* MgSnAsSb (space group Pna2_1, No. 33): ML-HSE06 predicted band gap 1.08 eV
* a-Y0.46La0.25Nb0.17Al0.12O1.67: ML-r²SCAN+rVV10 (remark: a learned potential made the glass) Young's modulus 100 GPa